A fitted model's guesses for possibly hypothetical materials:

amorphous Ta61Ba28Bi11 oxide; ML-r2SCAN with HSE06's shift (remark: a learned potential made the glass; this method failed a lab check); RI at 633 nm: 2.00
amorphous B38K32Si15Al15 oxide; ML-r2SCAN with HSE06's shift (remark: a learned potential made the glass; this method failed a lab check); RI at 633 nm: 1.49